ML estimates

[ML-r²SCAN+rVV10] Cd2Ge3Pt6S20 (No. 122), at 300 K: kL (no isotope scattering) = 8.1 W/(m K)
[ML-r²SCAN+U] rubidium hexafluoromanganate(IV) (No. 1), at 300 K: kL (no isotope scattering) = 0.68 W/(m K)
[ML-r²SCAN] SiHg2GeAs2P2 (No. 3), temperature: 300: isotopically pure average lattice thermal conductivity at room temperature (r2SCAN, BTE) = 1.30 W/(m K)
[ML-r²SCAN+rVV10] Rb2NiSe3 (No. 2), temperature: 300: isotopically pure average lattice thermal conductivity at room temperature (r2SCAN, BTE) = 0.72 W/(m K)